Estimated by a model fitted to DFT

Within ML-HSE06, an interstitial Na atom next to a vacancy left by a missing O atom in α-Al2O3 (R-3c) is found to have a fixed-charge binding energy for v_O(+2) + Na_i(+1) → v_O–Na_i(+3) of -0.45 eV.

Sr substituting for Ga with Zr at a site normally held by Ga as its nearest neighbour in wurtzite GaN was studied in surrogate HSE06, where its pair binding energy at total charge 0 equals 0.54 eV.

Se on O's site next to a vacancy of Si in orthorhombic Si2N2O was studied in ML-predicted HSE06, where its fixed-charge binding energy for Se_O(0) + v_Si(+1) → Se_O–v_Si(+1) equals 5.57 eV.

Within ML-predicted HSE06, a nearest-neighbor pair of C on the O site and Ag in place of one Sr atom in tetragonal SrTiO3 is found to have a binding energy for E_F pinned at mid-gap of 1.23 eV.

A nearest-neighbor pair of Nb replacing a W atom and substitutional Ag on the W sublattice in tungstenite (WS2) (P63/mmc) was studied in surrogate HSE06, where its binding energy (positive if they attract) (Ag_W(0) + Nb_W(-1) → Ag_W–Nb_W(-1)) equals 0.13 eV.

A complex of substitutional Lu on the Hf site and an extra K atom between lattice sites at nearest-neighbour separation in o-HfO2 (Pca21) was studied in estimated HSE06, where its binding energy for Lu_Hf(0) + K_i(+1) → Lu_Hf–K_i(+1) equals 0.18 eV.

Within surrogate HSE06, the Ba_Mg-H_i pair in periclase (MgO) is found to have a binding energy of the complex formed via Ba_Mg(+1) + H_i(+1) → Ba_Mg–H_i(+2) of -0.04 eV.

Within ML-estimated HSE06, a nearest-neighbor pair of a vacancy on the O site and substitutional Hf on the Sn sublattice in rutile SnO2 is found to have a binding energy (attraction positive) for Hf_Sn(0) + v_O(+2) → Hf_Sn–v_O(+2) of 0.1 eV.